Machine-learning estimates, not calculations

Task: estimate the ML-r2SCAN result for Ge_i [+4] in LaAlO3 (rhombohedral).
Answer: energy barrier for diffusion (excluding formation) 1.85 eV

Q: What does ML-HSE06 give for the +3 state of Y_int in ZrO2 (monoclinic)?
A: The energy barrier for diffusion (excluding formation) is 2.28 eV.

Task: estimate the ML-r2SCAN result for the interstitial W atom, q = +2 in MoS2 (P63/mmc) (bulk 2H).
Answer: energy barrier for diffusion (excluding formation) 1.23 eV

Q: What does ML-estimated r2SCAN give for I migration by the vacancy mechanism in BeO (P63mc) (wurtzite, on O's site, paired with a vacancy of O, charge +1)?
A: The rate-limiting migration barrier is 5.15 eV.